Formula, Symmetry, Theory, Imaginary dielectric function ε_2 (interband only) at 1.5 eV
La10Sc5V10Si5Pd4Rh2, C2/m, ML-r2SCAN meta-GGA, 28.6
Y2RhPt3Ge4, P-4m2, ML-r2SCAN meta-GGA, 21.4
LuSnAl, P-62m, ML-r2SCAN meta-GGA, 32.7
La2RuCuGe, P21/m, ML-r2SCAN meta-GGA, 24.4
BaPdZrN, P4/nmm, ML-r2SCAN meta-GGA, 9.7
La3SnAl2, P4/mmm, ML-r2SCAN meta-GGA, 33.5
V2MnNi, Fm-3m, ML-r2SCAN meta-GGA, 24.8
CsHf4Zr6As8Te4, P2/m, ML-r2SCAN meta-GGA, 9.6